ML estimates for possibly hypothetical materials (not first-principles results).

[ML-r²SCAN] HfNbIr6 (space group P-1): mean linear CTE at 300 K = 7 10⁻⁶/K
[ML-r2SCAN+rVV10] BaYBSe4 (space group P21/m): mean linear CTE at 300 K = 15 10⁻⁶/K
[ML-r²SCAN] Ra32Sn7Ge (space group P4/nmm): mean linear CTE at 300 K = 20 10⁻⁶/K
[ML-r2SCAN, quasi-harmonic to first order] Al3Co2Rh5O15 (space group R-3c): mean linear thermal expansion coefficient at 300 K from r2SCAN = 5 10⁻⁶/K
[ML-r²SCAN] Ti3Pt7 (space group C2/m): mean linear CTE at 300 K = 9 10⁻⁶/K
[ML-r2SCAN, quasi-harmonic to first order] CaMg2O4 (space group I41/a): mean linear thermal expansion coefficient at 300 K from r2SCAN = 10 10⁻⁶/K
[ML-r2SCAN, quasi-harmonic to first order] CrHf2N3 (space group Immm): mean linear thermal expansion coefficient at 300 K from r2SCAN = 6 10⁻⁶/K
[ML-r2SCAN, quasi-harmonic to first order] CaFe2O4 (space group P21/c): mean linear thermal expansion coefficient at 300 K from r2SCAN = 8 10⁻⁶/K
[ML-r²SCAN] BaMgGeO4 (space group Pnma): mean linear CTE at 300 K = 12 10⁻⁶/K
[ML-r2SCAN, quasi-harmonic to first order] Ce3InO (space group Pm-3m): mean linear thermal expansion coefficient at 300 K from r2SCAN = 11 10⁻⁶/K
[ML-r2SCAN, quasi-harmonic to first order] ErRuGe2 (space group Immm): mean linear thermal expansion coefficient at 300 K from r2SCAN = 9 10⁻⁶/K
[ML-r²SCAN] Ca6GaN5 (space group P63/mcm): mean linear CTE at 300 K = 11 10⁻⁶/K